Learned estimates of DFT results (not simulated directly).

the Si1−xGex (x = 0.03125)/Si1−xGex (x = 0.125) heterojunction, strained to Si0.5Ge0.5 (110) was studied in ML-HSE06+SOC (remark: this method failed a lab check), where its conduction band offset ΔE_c (positive if lower in Si0.96875Ge0.03125) equals 0.06 eV.